ML estimates (not calculations).

Q: What does ML-r²SCAN+rVV10 give for a neutral Ge vacancy defect (VGe) in AsAuGeTe [R3m, rhombohedral] (Ge-rich limit)?
A: The defect formation enthalpy ΔHf is 0.70 eV.

Task: estimate the ML-DFT (r2SCAN) result for an I vacancy defect (VI) in IO6RuSr2 [P21/c, monoclinic] (remark: further charges may be stable).
Answer: (+1/0) donor level above the valence band 0.73 eV

Task: estimate the ML-HSE06+SOC result for the junction between Ga0.5In0.5As and Al0.875In0.125As (substrate: Si0.90625Ge0.09375(001)) (remark: this method failed a lab check).
Answer: conduction band offset of the second layer with respect to the first layer 0.27 eV

Task: estimate the ML-DFT (r2SCAN) result for Cu3In3P4Sr3Te2 [C2/m, monoclinic] (T/K = 300).
Answer: κL (isotopically pure) 1.58 W/mK

Task: estimate the ML-r²SCAN+rVV10 with HSE06 band edges result for Hf(0001) on a Ta2O5(110) (B-type pentoxide structure) substrate.
Answer: ΦBn 0.58 eV

Q: What does ML-hybrid DFT (HSE06) give for OSTi [R-3m, rhombohedral]?
A: The predicted band gap is 1.23 eV.

Q: What does ML-r²SCAN+rVV10 give for Bi14Br16Pd [P-1, triclinic]?
A: The conduction-band effective mass is 2.31 m_e.

Q: What does ML-r²SCANh give for Ca6H3N2Sb [R-3m, rhombohedral]?
A: The optical permittivity ε_opt is 5.85.

Q: What does ML-DFT (r2SCAN) give for Ag2Ni5Th [Amm2, orthorhombic]?
A: The elastic shear modulus is 50 GPa.

Q: What does an ML model of a learned potential give for amorphous Ga13Si5S55Ge27?
A: The dens. is 3.19 g cm⁻³.

Task: estimate the ML-r²SCAN+rVV10 result for the (11-21) As2Pt3Ru3Sb surface [P-62m, hexagonal].
Answer: E_surf 1.38 J/m^2

Q: What does ML-DFT (r2SCAN) give for Bi6Ga6O20Sn [I23, cubic]?
A: The average linear thermal expansion coefficient at room temperature is 9.9 ppm/K.

Q: What does ML-r²SCAN with HSE06 band edges give for Gd at the In position (GdIn) in CuInO8W2 [C2/c, monoclinic] (at the allowed chemical potentials that minimize its formation energy) (remark: further charges may be stable)?
A: The defect formation energy E^f for a mid-gap Fermi level is 0.08 eV.

Task: estimate the ML-r²SCAN+rVV10 result for the (100) surface of Ca2SnSe4 [Pnma] (from the bulk band edges).
Answer: E_vac − E_VBM 6.57 eV

Task: estimate the ML-r²SCAN+U result for LuO8Rh3Zn2 [P21/m, monoclinic].
Answer: conduction-band effective mass 0.83 m_e

Task: estimate the ML-hybrid DFT (HSE06) result for Nb on Bi's site in Bi2Si2O7 [C2/m] (remark: further charges may be stable).
Answer: (0/-1) acceptor level above the valence band 3.32 eV

Task: estimate the ML-r²SCAN+rVV10 result for Bi2Cs3O12Ta3 [P21/m, monoclinic].
Answer: mh 5.4 m_e

Task: estimate the ML-hybrid DFT (HSE06) result for the (001) CuFeO6Si2 surface [P21/m, monoclinic] (from the bulk band edges).
Answer: E_vac − E_VBM 6.90 eV

Task: estimate the ML-DD-RSH-CAM result for Br on O's site in Bi2ZnZrO6 [R3] (remark: further charges may be stable).
Answer: (0/-1) acceptor level above the valence band 4.10 eV

Task: estimate the ML-r²SCAN with HSE06 band edges result for an O interstitial (O_i) in Ba4Ga2Mg4O11 [C2/c, monoclinic] (at the allowed chemical potentials that minimize its formation energy) (remark: further charges may be stable).
Answer: defect formation energy E^f for a mid-gap Fermi level 1.23 eV

Q: What does ML-r²SCAN+rVV10 give for the (105) Pt5Sc6 surface [Immm, orthorhombic]?
A: The vacuum work function is 3.46 eV.

Q: What does ML-DFT (r2SCAN) give for the (201) Hg2PSb3Si2 surface [C2, monoclinic]?
A: The E_surf is 0.44 J/m^2.

Q: What does ML-r²SCAN and r²SCAN+rVV10 give for BrO4WY [P-1, triclinic]?
A: The static dielectric constant is 8.9.

Task: estimate the ML-r²SCAN+rVV10 result for Br5GdLiSSb [Cmm2, orthorhombic].
Answer: mh 1.44 m_e

Task: estimate the ML-r²SCAN+U result for CaGa4(PO4)4 [P-1].
Answer: ΔHf -2.48 eV per atom

Q: What does an ML model of the study of a defect (r²SCAN, against HSE06's band edges) give for the H interstitial (H_i) in Al2MgN4Si [I-42m, tetragonal] (remark: further charges may be stable)?
A: The energy of formation of the defect with the Fermi energy at the gap centre, in the growth limit that favours it is 1.49 eV.

Q: What does ML-r²SCAN+rVV10 give for amorphous Ta41Ga32Ti27 oxide (remark: a learned potential made the glass)?
A: The Young's modulus (Y) is 96 GPa.

Task: estimate the ML-DFT (r2SCAN) result for amorphous HfO2 with a crystalline Mo3WC4 overlayer (remark: a learned potential made the glass).
Answer: work of separation W_sep without relaxation 1.39 J/m^2

Task: estimate the ML-DFT (r2SCAN) result for AsInMg2N4 [Pmn21, orthorhombic].
Answer: predicted band gap 2.03 eV

Task: estimate the ML-DFT (r2SCAN) result for Ba2F6Hg [P-31m, trigonal].
Answer: conduction-band effective mass 0.75 m_e

Q: What does ML-DFT (r2SCAN) give for Na2AuAs [Cmcm]?
A: The optical permittivity ε_opt is 12.7.

Q: What does ML-r²SCAN with HSE06 band edges give for Mg at the Ga position (MgGa) in GaO4RbSi [R3m, rhombohedral] (remark: further charges may be stable)?
A: The (0/-1) acceptor level above the valence band is 2.07 eV.